# Learned estimates of DFT results for materials that may not exist (not simulated directly)

| Formula | Symmetry | System | Method | Remark | Result |
|---|---|---|---|---|---|
| tetragonal NiBa2F6 | I4/mmm | - | ML-HSE06 | - | electronic dielectric constant 2.50 |
| monoclinic niobium pentoxide (Nb2O5) | C2/m | nitrogen replacing oxygen, in the growth that favours it most | ML-r2SCAN with HSE06 band edges | further charges may be stable | formation energy ΔEf with the Fermi level at the center of the bandgap 2.35 eV |
| monoclinic PuYCs2Se4 | P2/m | - | ML-r2SCAN+rVV10 | - | estimated E_gap 0.72 eV |
| orthorhombic Sb6Te10P4O5 | Cmmm | - | ML-r2SCANh | - | electronic dielectric constant 13.9 |